# Values estimated by a neural network for materials that may not exist

Calculations on Tl2Cu2O7 (Fd-3m) with ML-r2SCAN+U yield a net magnetic moment of 0.002 μB per atom.